Values estimated by a neural network for known or invented materials.

- Hf₆VIn intermetallic (Cmmm): ML-r2SCAN density 12 g/cm^3
- NaLi2Mg6Ga3S12 (Pmn21): ML-r²SCAN+rVV10 cohesive energy per atom 4.0 eV atom⁻¹